Estimated by a model fitted to DFT

{"compound": "I4/mmm In(101) on Fddd RuGa2(111)", "method": "estimated r2SCAN+rVV10", "remark": "this method failed a lab check: work of separation", "work of separation [J/m²]": 1.57}
{"compound": "Ti₃AlC(100) covered by TmIn₃(100)", "method": "estimated r2SCAN+rVV10", "work of separation [J/m²]": 2.61}